| Formula | Theory | Remark | Valence band lineup (first layer measured from the second layer) [eV] |
|---|---|---|---|
| β-Al1.25In0.25Ga0.5O3/β-(InxGa1−x)2O3 (x = 0.25) (substrate: β-Al0.5In0.5GaO3(001)) | an ML model of a dielectric-dependent hybrid with spin–orbit coupling | this method failed a lab check | -0.26 |
| AgNbO3/BaxPb1−xSnO3 (x = 0.5) (substrate: AgNbO3(001)) | an ML model of a dielectric-dependent hybrid with spin–orbit coupling | this method failed a lab check | 0.61 |
| β-Ga2O3/β-(AlxGa1−x)2O3 (x = 0.625) (substrate: β-Al1.25Ga0.75O3(001)) | an ML model of a dielectric-dependent hybrid with spin–orbit coupling | this method failed a lab check | 0.20 |
| AgTaxNb1−xO3 (x = 0.75)/YScO3 (substrate: BaSn0.5Ge0.5O3(001)) | an ML model of a dielectric-dependent hybrid with spin–orbit coupling | this method failed a lab check | 0.60 |
| β-Y2Se3/β-(AlxGa1−x)2O3 (x = 0.375) (substrate: β-AlGaO3(−201)) | an ML model of a dielectric-dependent hybrid with spin–orbit coupling | this method failed a lab check | 0.69 |
| β-Al0.5In0.25Ga1.25O3/β-(AlxGa1−x)2O3 (x = 0.75) (substrate: β-Ga2O3(−201)) | an ML model of a dielectric-dependent hybrid with spin–orbit coupling | this method failed a lab check | 0.52 |
| PbHfxSn1−xO3 (x = 0.25)/BaHfxSn1−xO3 (x = 0.75) (substrate: La0.5Bi0.5LuO3(001)) | an ML model of a dielectric-dependent hybrid with spin–orbit coupling | this method failed a lab check | 0.87 |
| BaxSr1−xHfO3 (x = 0.5)/BaTiO3 (substrate: KTa0.75Nb0.25O3(001)) | an ML model of a dielectric-dependent hybrid with spin–orbit coupling | this method failed a lab check | -0.74 |
| β-AlInxGa1−xO3 (x = 0.25)/β-Ga2O3 (substrate: β-AlGaO3(010)) | an ML model of a dielectric-dependent hybrid with spin–orbit coupling | this method failed a lab check | -0.04 |
| SrHf0.5Sn0.5O3/SrZr0.25Sn0.75O3 on BaHf0.75Ti0.25O3(001) | an ML model of a dielectric-dependent hybrid with spin–orbit coupling | this method failed a lab check | -0.05 |
| Ba0.5Pb0.5Zr0.25Ti0.75O3/KTaxNb1−xO3 (x = 0.5) (substrate: BaTiO3(001)) | an ML model of a dielectric-dependent hybrid with spin–orbit coupling | this method failed a lab check | 0.70 |
| β-Al0.25In0.5Ga1.25O3/β-Ga2O3 (substrate: β-Al0.25In0.25Ga1.5O3(010)) | an ML model of a dielectric-dependent hybrid with spin–orbit coupling | this method failed a lab check | 0.12 |
| BaxSr1−xHfO3 (x = 0.5)/BaxCa1−xSnO3 (x = 0.5) (substrate: PrScO3(001)) | an ML model of a dielectric-dependent hybrid with spin–orbit coupling | this method failed a lab check | 0.23 |
| La0.5Bi0.5Al0.75In0.25O3/KTaO3 on KTaO3(001) | an ML model of a dielectric-dependent hybrid with spin–orbit coupling | this method failed a lab check | 0.44 |
| SrZrxSn1−xO3 (x = 0.25)/LaScO3 (substrate: LaAl0.25Sc0.75O3(001)) | an ML model of a dielectric-dependent hybrid with spin–orbit coupling | this method failed a lab check | -0.67 |
| β-AlInxGa1−xO3 (x = 0.5)/β-AlGaO3 (substrate: β-Ga2O3(001)) | an ML model of a dielectric-dependent hybrid with spin–orbit coupling | this method failed a lab check | 0.17 |